Learned estimates of DFT results for materials that may not exist (not simulated directly):

At the ML-r²SCAN level, amorphous AlSiScO$_{x}$N$_{y}$ (Al:Si:Sc = 46:45:9, O:N = 92:8) (remark: a learned potential made the glass) shows an energy of formation of -2.9 eV per atom.

At the ML-r²SCAN level, Mg4Pt7Ga6 [Imm2] shows a shear modulus of 46 GPa.

According to ML-r2SCAN+rVV10, Pt$_{7}$Rh$_{2}$ [C2/m] has an intraband plasma frequency of 6.3 eV.

At the ML-r²SCAN level, Sr4AsNSe [P-4] shows an effective mass of holes of 1.0 m_0.

According to ML-r²SCAN, Au$_{3}$Ca$_{4}$Cu$_{6}$Pd [F$\bar{4}$3m] has an intraband plasma frequency of 3.9 eV.

According to ML-r²SCAN, amorphous ZrO$_{2}$ covered by Rh$_{3}$Cu (remark: a learned potential made the glass; this method failed a lab check) has an effective work function (EWF) of 4.6 eV.

At the ML-r2SCAN+rVV10 level, the (110) surface of RbScGa4CSe6 [F-43m] shows a VBM depth below vacuum of 5.5 eV.

At the ML-r²SCAN level, a film of LaS on 6H-SiC(000$\bar{1}$) shows an interfacial energy per unit area (γ$_{int}$) of 2.1 J/m2.

According to ML-r²SCAN, Au$_{4}$GaRh$_{3}$Tl$_{7}$Y$_{5}$ [P4$_{2}$/m] has a shear modulus of 28 GPa.

According to ML-r²SCAN, the (11-24) surface of TaReN2 [P-6m2] has an E$_{surf}$ of 2.1 J/m2.

At the ML-r2SCAN+rVV10 level, amorphous C61Pb21H11Sc7 at 2.744 g/cm³ (remark: a learned potential made the glass) shows a Young's modulus E of 175 GPa.

According to ML-r2SCAN+rVV10 with HSE06 band edges, monolayer PtS2 on Ir(110) (remark: this method failed a lab check) has an n-type barrier height of 1.3 eV.

According to ML-r²SCAN, AlCaF$_{5}$ [C2/c] (300 K) has an isotopically pure lattice thermal conductivity of 4 W/mK.

At the ML-r2SCAN+rVV10 level, hexagonal Nb$_{4}$AlC$_{3}$(0001) grown on anti-ThCr2Si2-type La$_{2}$BiO$_{2}$(101), fit 4 (remark: this method failed a lab check) shows a work of separation W$_{sep}$ of 2.0 J/m2.

According to ML-G0W0 with spin-orbit coupling, InO$_{3}$Sb [R$\bar{3}$] has an estimated band gap of 4.5 eV.

According to ML-HSE06 with spin–orbit coupling, the In$_{x}$Ga$_{1-x}$P (x = 0.5)/In$_{0.75}$Ga$_{0.25}$As$_{0.3125}$P$_{0.6875}$ heterojunction on a (001) GaAs substrate (remark: this method failed a lab check) has a CBO (In$_{0.75}$Ga$_{0.25}$As$_{0.3125}$P$_{0.6875}$ − In$_{0.5}$Ga$_{0.5}$P) of -0.4 eV.